Estimated by a model fitted to DFT

I4/mmm MoSi2(101) on P-62m SrAs(10-10) | ML-estimated r²SCAN+rVV10 (remark: this method failed a lab check: work of separation) | work of interfacial separation 1.88 J m-2
La(111)–KMgF3(110) interface | ML-estimated r²SCAN+rVV10 (remark: this method failed a lab check: a work of adhesion's change between two substrates) | work of separation (WoS) 0.73 J m-2
Fd-3m MgCu2(110) on R-3c AlF3(11-20) | ML-estimated r²SCAN+rVV10 (remark: this method failed a lab check: work of separation) | work of interfacial separation 0.8 J m-2
cubic Ir(110)/cubic Ar(110) | ML-estimated r²SCAN+rVV10 (remark: this method failed a lab check: work of separation) | work of interfacial separation 0.24 J m-2
Al(001)–Ta3N5(011) interface | ML-estimated r²SCAN+rVV10 (remark: this method failed its lab check) | work of separation (WoS) 1.39 J m-2
tetragonal Ta2Si(101)/hexagonal C(0001) | ML-estimated r²SCAN+rVV10 | work of interfacial separation 0.7 J m-2
orthorhombic Pd2B(101)/α-SeO2(100) | ML-estimated r²SCAN+rVV10 (remark: this method failed a lab check: work of separation) | work of interfacial separation 0.69 J m-2
Pnma Cr3C2(001) on I41/amd YSi2(103) | ML-estimated r²SCAN+rVV10 | work of interfacial separation 3.47 J m-2
Pbcn V2C(111) on Fm-3m CdO(100) | ML-estimated r²SCAN+rVV10 (remark: this method failed a lab check: work of separation) | work of interfacial separation 2.92 J m-2
tetragonal Ta5Si3(101)/hexagonal MoS2(0001) | ML-estimated r²SCAN+rVV10 (remark: this method failed a lab check: work of separation) | work of interfacial separation 1.27 J m-2
cubic Fe(110)/rhombohedral Ba2NF(10-14) | ML-estimated r²SCAN+rVV10 (remark: this method failed a lab check: work of separation) | work of interfacial separation 0.97 J m-2
tetragonal NbPd3(001)/trigonal HfSe2(0001) | ML-estimated r²SCAN+rVV10 (remark: this method failed a lab check: work of separation) | work of interfacial separation 1.19 J m-2
hcp Os(10-11)/tetragonal Hf3Ge2(110) | ML-estimated r²SCAN+rVV10 | work of interfacial separation 5.72 J m-2
tetragonal Cu2ZnSnSe4(001)/tetragonal Cu2ZnGeSe4(001) | ML-estimated r²SCAN+rVV10 | work of interfacial separation 0.98 J m-2
Fd-3m Si(111) on Cccm SrGa2Te4(010) | ML-estimated r²SCAN+rVV10 | work of interfacial separation 0.84 J m-2
β-WP2(010)/CrB-type NiB(111) | ML-estimated r²SCAN+rVV10 | work of interfacial separation 1.64 J m-2
perovskite Ti3AlC(110)/rhombohedral SrZrN2(10-14) | ML-estimated r²SCAN+rVV10 (remark: this method failed a lab check: work of separation) | work of interfacial separation 2.24 J m-2
Co(0001)–MoO2(010) interface | ML-estimated r²SCAN+rVV10 (remark: this method has passed no lab check, and failed one on pairs that react) | work of separation (WoS) 2 J m-2
cubic BP(110)/cubic RuSi(110) | ML-estimated r²SCAN+rVV10 | work of interfacial separation 2.84 J m-2
bcc Ta(111)/rock-salt ThP(100) | ML-estimated r²SCAN+rVV10 | work of interfacial separation 2.75 J m-2
Zr(0001) on YF3(010) (β-YF3 structure) | ML-estimated r²SCAN+rVV10 (remark: this method failed a lab check: a work of adhesion's change between two substrates) | work of separation (WoS) 0.79 J m-2
R-3c AlF3(10-14) on Pnma Sr3SiO(001) | ML-estimated r²SCAN+rVV10 | work of interfacial separation 0.86 J m-2
P4/nmm TaMoN(001) on P-6m2 TaN(10-10) | ML-estimated r²SCAN+rVV10 | work of interfacial separation 1.54 J m-2
Mg(0001) on K-ended KMgF3(001) (cubic perovskite structure) | ML-estimated r²SCAN+rVV10 (remark: this method failed a lab check: a work of adhesion's change between two substrates) | work of separation (WoS) 0.24 J m-2